Surrogate-model predictions

{"compound": "polar orthorhombic HfO2", "space_group": "Pca21", "system": "Lu–Cu defect pair (Lu_{Hf}–Cu_{i})", "method": "estimated HSE06", "E_bind for Lu_{Hf}⁻ + Cu_{i}⁻ ⇌ (Lu_{Hf}–Cu_{i})²⁻ (energy released on pairing) [eV]": 0.15}